Q: What does ML-HSE06 hybrid DFT give for Mg2TiGeO6 [R3]?
A: The ε_∞ is 3.93.

Q: What does ML-r2SCAN+U and HSE06 give for Te11VO24 [P213]?
A: The ε_∞ is 4.41.

Task: estimate the ML-HSE06 hybrid DFT result for Sc4Ti3O12 [R-3].
Answer: ε_∞ 5.04

Task: estimate the ML-r2SCAN0 result for K2CdSiO4 [P-1].
Answer: ε_∞ 2.56

Task: estimate the ML-r2SCAN meta-GGA result for Li2CaNb2O7 [I4/mmm].
Answer: ε_∞ 4.62

Q: What does ML-r2SCAN meta-GGA give for CdZn3Se4 [P63mc]?
A: The r2SCAN high-frequency relative permittivity is 6.34.

Q: What does ML-HSE06 hybrid DFT give for KIO3 [P2/m]?
A: The ε_∞ is 2.99.

Q: What does ML-HSE06 hybrid DFT give for AlGaP2 [R32]?
A: The ε_∞ is 8.4.

Task: estimate the ML-HSE06 hybrid DFT result for CsLi2Cl3 [Cmcm].
Answer: ε_∞ 2.55

Q: What does ML-r2SCAN and r2SCAN+rVV10 give for Cu2CdI4 [I-42m]?
A: The ε_∞ is 5.19.

Q: What does ML-HSE06 hybrid DFT give for CsFeCl4 [Pnma]?
A: The ε_∞ is 2.72.

Task: estimate the ML-r2SCAN+U and HSE06 result for Cs4Zn2CuAgF13 [P1].
Answer: ε_∞ 2.86

Task: estimate the ML-HSE06 hybrid DFT result for Ca3VO5(OH)3 [P21/m].
Answer: ε_∞ 2.90

Q: What does ML-r2SCAN meta-GGA give for Mg11ZnP4N4 [P1]?
A: The r2SCAN high-frequency relative permittivity is 7.26.

Q: What does ML-r2SCAN and r2SCAN+rVV10 give for C25H27N3O4 [P1]?
A: The ε_∞ is 2.84.

Q: What does ML-r2SCAN and PBEsol+U give for Y4MnOSe6 [P63mc]?
A: The ε_∞ is 8.8.

Task: estimate the ML-r2SCAN meta-GGA result for K2RbLaTl2I8 [P1].
Answer: r2SCAN high-frequency relative permittivity 3.56

Task: estimate the ML-HSE06 hybrid DFT result for La6BaO4(PO4)4 [P-1].
Answer: ε_∞ 3.25

Task: estimate the ML-HSE06 hybrid DFT result for Ni2TeO6 [P312].
Answer: ε_∞ 6.48

Task: estimate the ML-r2SCAN+U and HSE06 result for K2Ba2FeNb3O12 [R3m].
Answer: ε_∞ 5.06

Q: What does ML-r2SCAN+U+rVV10 and PBEsol+U give for MnCrCl6 [C2]?
A: The ε_∞ is 4.93.

Q: What does ML-r2SCAN meta-GGA give for LaTaPt2Sn2 [Pmn21]?
A: The r2SCAN high-frequency relative permittivity is 18.7.

Q: What does ML-r2SCAN meta-GGA give for La2RaS4 [Pnma]?
A: The r2SCAN high-frequency relative permittivity is 5.50.

Task: estimate the ML-r2SCAN meta-GGA result for CsLaIn4I8 [P1].
Answer: r2SCAN high-frequency relative permittivity 5.34